crystal, method, remark, work per unit area to separate the interface into two free surfaces [J m-2]
"Fm-3m Mg2Sn(111) on F-43m BP(111)A, fit 2", ML-r2SCAN+rVV10, this method failed a lab check, 1.6
orthorhombic perovskite NaMgF3(101)/tetragonal CoPt(101), ML-r2SCAN+rVV10, this method failed a lab check, 1.0
Pbam Pb3O4(100) on Fm-3m LaBi(100), ML-r2SCAN+rVV10, this method failed a lab check, 1.3
rhombohedral PtTe(0001)/tetragonal Hf3Si2(110), ML-r2SCAN+rVV10, this method failed a lab check, 2.6